None of the values below was calculated or measured; each is a machine-learned estimate of what the named method would yield. Some random noise has been added.

When the C-Ru pair (Cᵢ–Ru_Si) in zincblende SiGe (ordered alloy) is treated with estimated HSE06, the binding energy (positive if they attract) (between neutral defects) is 1.4 eV.
If estimated HSE06 is used for an extra fluorine atom between lattice sites bound to a vacancy whose nearest neighbours include four Se in diamond-cubic Ge (Fd-3m), the resulting neutral-interstitial binding energy is 1.1 eV.
At the estimated r²SCAN level, the interface segregation energy for one tungsten atom in an interstitial position located at the Si(100)/LaGe (relaxed from COD 7222537) boundary (remark: an idealized interface) is -1.73 eV.
Property: binding energy (positive if they attract) (between neutral defects); system: a Pd–O defect pair (Pd_Mo–O_S) in 2H-molybdenum disulphide (P63/mmc, no. 194); estimated HSE06 value: 0.3 eV.
If you need the binding energy Eb (> 0 is attractive) for neutral pair from neutral constituents for Al on Ga's site next to interstitial Zn in zinc-blende GaP (F-43m), estimated HSE06 gives 0.2 eV.
Density functional theory with estimated r2SCAN+rVV10 puts the relaxed work of adhesion for Cr(110) deposited over 2.8 aluminum atoms per square nanometre on Y2SiO5(001) (remark: this method failed a lab check: a work of adhesion's change between two substrates) at about 2.03 J m⁻².
For the binding energy Eb (neutral pair from neutral constituents, positive if bound) for Br on O's site next to Pt on Al's site in rhombohedral LaAlO3 (R-3c), the estimated HSE06 value is about 0.1 eV.
Q: What is the estimated HSE06 binding energy (positive if they attract) (between neutral defects) for P_As-Hf_i in GaAs? A: about 0.2 eV.
If you need the Eb (neutral defects, positive = bound) for a V_As-Sb_As pair in zinc-blende gallium arsenide, estimated HSE06 gives 0.64 eV.
In the estimated HSE06 description of a complex of F in an interstitial position and an Y-for-Ge substitution in quartz-type GeO2, the binding energy (neutral pair from neutral constituents, energy released on pairing) is about 1.1 eV.
Question: For the dopant-decorated vacancy ZnCV in diamond-cubic Ge (Fd-3m) (remark: all defects neutral), what is the total cluster binding energy in estimated HSE06? Answer: 0.9 eV.
Within the estimated HSE06 approximation, the pair binding energy for neutral pair from neutral constituents (> 0 is attractive) for a nitrogen–tantalum defect pair (N$_\text{i}$–Ta$_\text{i}$) in tetragonal tin monoxide takes the value 1.6 eV.
The estimated r²SCAN result for the bulk-to-interface segregation energy of one gallium atom in place of a host Si atom at the boundary between SiGe(110) and a film of Nb (remark: an idealized interface) is -0.74 eV.
